Rough figures, taken from calculations and perturbed at random

1. monoclinic HfO2, strontium on the hafnium site paired with an extra, interstitial copper atom: approximate HSE06 binding energy (attraction positive) for Sr_Hf(-2) + Cu_i(+2) → Sr_Hf–Cu_i(0) 0.91 eV
2. 2H-AlN, complex of an Y_Al substitution and a N interstitial: approximate HSE06 transition level above valence band (+3/+2) -0.12 eV